Properties predicted by machine learning for possibly hypothetical materials.

Within ML-r²SCAN+rVV10 shifted to the HSE06 gap, CsLiUSe3 (Cmcm) is found to have an onset of direct absorption at 10 per μm of 3.0 eV. CuNi2(PO4)2 (P-1) was studied in ML-r²SCAN+U shifted to the HSE06 gap, where its onset of direct absorption at 10 per μm equals 4.5 eV. K₂CuF₄ (Cmce, no. 64) was studied in ML-r²SCAN shifted to the HSE06 gap, where its onset of direct absorption at 10 per μm equals 4.9 eV. Within ML-r²SCAN+rVV10 shifted to the HSE06 gap, TlPuH₂F₈ (Cc, no. 9) is found to have an onset of direct absorption at 10 per μm of 4.1 eV. As13H11ClF3NO2 (P-1) was studied in ML-r²SCAN+rVV10 shifted to the HSE06 gap, where its onset of direct absorption at 10 per μm equals 2.7 eV. Li₃TaO₄ (P2/c, no. 13) was studied in ML-r²SCAN shifted to the HSE06 gap, where its onset of direct absorption at 10 per μm equals 6.4 eV. Within ML-r²SCAN+rVV10 shifted to the HSE06 gap, NbH₁₀C₄OMo₂Cl₃ (P1, no. 1) is found to have an onset of direct absorption at 10 per μm of 3.0 eV. CsLiY₂Se₄ (P6̄m2, no. 187) was studied in ML-r²SCAN+rVV10 shifted to the HSE06 gap, where its onset of direct absorption at 10 per μm equals 3.6 eV. Within ML-r²SCAN+rVV10 shifted to the HSE06 gap, YZn2MoO6 (P21/c) is found to have an onset of direct absorption at 10 per μm of 2.6 eV. Ca₁₀(AsO₄)₆S (P3̄, no. 147) was studied in ML-r²SCAN shifted to the HSE06 gap, where its onset of direct absorption at 10 per μm equals 6.0 eV. Lu₁₄MoO₂₄ (I4/m, no. 87) was studied in ML-r²SCAN shifted to the HSE06 gap, where its onset of direct absorption at 10 per μm equals 4.1 eV. C₂₄H₂₄F₂S₂Si₂ (P1̄, no. 2) was studied in ML-r²SCAN+rVV10 shifted to the HSE06 gap, where its onset of direct absorption at 10 per μm equals 2.2 eV. Sr3Ca3Sn2HN (R3m) was studied in ML-r²SCAN shifted to the HSE06 gap, where its onset of direct absorption at 10 per μm equals 1.6 eV. Within ML-r²SCAN+U shifted to the HSE06 gap, BiMn₂TaO₈ (Cmmm, no. 65) is found to have an onset of direct absorption at 10 per μm of 2.6 eV. C₁₇H₁₅ClSc₂O₅ (P1̄, no. 2) was studied in ML-r²SCAN+rVV10 shifted to the HSE06 gap, where its onset of direct absorption at 10 per μm equals 4.2 eV. Within ML-r²SCAN shifted to the HSE06 gap, Na₂NbPN₄ (I4̄, no. 82) is found to have an onset of direct absorption at 10 per μm of 4.3 eV. CaY₂AlO₅Cl (P4/nmm, no. 129) was studied in ML-r²SCAN shifted to the HSE06 gap, where its onset of direct absorption at 10 per μm equals 7.0 eV. NaSr₂LaTe₃Se (P2/m, no. 10) was studied in ML-r²SCAN+rVV10 shifted to the HSE06 gap, where its onset of direct absorption at 10 per μm equals 3.1 eV. Within ML-r²SCAN shifted to the HSE06 gap, Ca2Sb2O7 (Imma) is found to have an onset of direct absorption at 10 per μm of 5.4 eV. Cs3RbK2As2 (Cc) was studied in ML-r²SCAN+rVV10 shifted to the HSE06 gap, where its onset of direct absorption at 10 per μm equals 1.7 eV. Ra2NiF8 (Immm) was studied in ML-r²SCAN shifted to the HSE06 gap, where its onset of direct absorption at 10 per μm equals 4.3 eV. Gd₁₅Sc₃Bi₂B₄O₃₆ (P2, no. 3) was studied in ML-r²SCAN shifted to the HSE06 gap, where its onset of direct absorption at 10 per μm equals 5.2 eV. Within ML-r²SCAN shifted to the HSE06 gap, K₃Y₂H₉ (P6₃/mmc, no. 194) is found to have an onset of direct absorption at 10 per μm of 4.4 eV. Within ML-r²SCAN+U shifted to the HSE06 gap, Sr2Ni3O8 (P-1) is found to have an onset of direct absorption at 10 per μm of 2.9 eV.